Rough figures, taken from calculations and perturbed at random

Formula	Symmetry	Case	Functional	Association energy (V_{O}• + V_{O}• -> (V_{O}-V_{O})••, energy cost of separating the pair) [eV]
HfO2	Pca21	oxygen divacancy	approximate HSE06	0.61